Estimates for ideal, clean interfaces

formula	theory	remark	ideal work of separation [J m⁻²]
Pm-3m TmMg(110) on P4/mmm NbRu(111)	ML-predicted r²SCAN+rVV10	-	3.97
Fm-3m Ag(100)/F-43m CuI(100) stack	ML-predicted r²SCAN+rVV10	this method failed a lab check: work of separation	0.84
Sc(0001)/GaN(11−20) (wurtzite structure) interface	ML-predicted r²SCAN+rVV10	this method failed its lab check	3.44
C2/m Pt3Si(10-1)/R-3m Ba3V2O8(01-12) stack	ML-predicted r²SCAN+rVV10	this method failed a lab check: work of separation	1.27
P4/mmm TiAl(101)/P6_3/mmc Ti2GaC(0001) stack	ML-predicted r²SCAN+rVV10	-	4.09
P63/mmc Mg(10-11) on R-3m RbErO2(0001)	ML-predicted r²SCAN+rVV10	this method failed a lab check: work of separation	0.24
Pm-3m Fe4N(100)/C2/m Hf2Te(001) stack	ML-predicted r²SCAN+rVV10	-	2.35
Pm-3m ScPt3(100)/Fd-3m LaMg2(100) stack	ML-predicted r²SCAN+rVV10	-	3.72
I-42d AgInSe2(101)/Fm-3m KCl(110) stack	ML-predicted r²SCAN+rVV10	-	0.3
F-43m SiGe(110)/Pm-3m KZnF3(110) stack	ML-predicted r²SCAN+rVV10	-	1.42
R-3m RbTbS2(0001)/C2/m BiSe2(10-1) stack	ML-predicted r²SCAN+rVV10	-	0.47
Pm-3m Ti3InN(110) on Pm-3m LuPd(100)	ML-predicted r²SCAN+rVV10	-	3.45
Cmcm CaAg(010)/P-6m2 WN(0001) stack	ML-predicted r²SCAN+rVV10	-	3.67
P63/mmc Ti2GaC(0001) on P21/c La2Si2O7(011)	ML-predicted r²SCAN+rVV10	this method failed a lab check: work of separation	1.78
P-4m2 AlInAs2(100) [zincblende (110)]/P4/nmm LaOCl(001) stack	ML-predicted r²SCAN+rVV10	-	0.48
CuZn(110)/HfGeO4(112) (scheelite structure) interface	ML-predicted r²SCAN+rVV10	this method failed a lab check: a work of adhesion's change between two substrates	1.54
I-4 Zr3Te(101)/P6_3/mmc Zr(0001) stack	ML-predicted r²SCAN+rVV10	-	2.96
I-42d CuGaSe2(101) on R-3m SrCN2(11-20)	ML-predicted r²SCAN+rVV10	-	0.84
P6_3/mmc Be(0001)/Fd-3m ZnGa2O4(110) stack	ML-predicted r²SCAN+rVV10	this method failed a lab check: work of separation	1.85
Fm-3m MgO(100)/P2_12_12_1 Rb2S5(001) stack	ML-predicted r²SCAN+rVV10	-	0.4
P4/mmm CoPt(101)/F-43m TiNiSn(110) stack	ML-predicted r²SCAN+rVV10	this method failed a lab check: work of separation	3.75
Pnma PtSi(011) on P6/mmm YGa2(10-11)	ML-predicted r²SCAN+rVV10	-	2.1
P-3m1 Mg3Nb6O11(0001)/Immm Na2PtO2(011) stack	ML-predicted r²SCAN+rVV10	-	1.33
F-43m GaSb(111)B/Pnma ThSe2(001) stack	ML-predicted r²SCAN+rVV10	-	0.97
P4_2/mnm MgF2(110)/I-42d ZnSnSb2(100) stack	ML-predicted r²SCAN+rVV10	-	0.23
Ag(001)/Ni2B(112) (CuAl2 structure) interface	ML-predicted r²SCAN+rVV10	this method has passed no lab check, and failed one on pairs that react	2.58
P42/mnm RuO2(110) on Amm2 BaTiO3(100)	ML-predicted r²SCAN+rVV10	this method failed a lab check: work of separation	1.71
Fm-3m TaN(100)/R-3m BaSiF6(10-10) stack	ML-predicted r²SCAN+rVV10	this method failed a lab check: work of separation	0.67
F-43m TaRuSb(110)/I4/mmm Ba2SnO4(001) stack	ML-predicted r²SCAN+rVV10	-	1.65
Pm-3m NiAl(110) on Pnma SrRuO3(100)	ML-predicted r²SCAN+rVV10	-	2.35
R-3m RbTbS2(0001)/Fddd BaAu2P4(001) stack	ML-predicted r²SCAN+rVV10	-	0.25
Fm-3m Ir(111)/P-3m1 Ge2As2Te5(0001) stack	ML-predicted r²SCAN+rVV10	this method failed a lab check: work of separation	1.74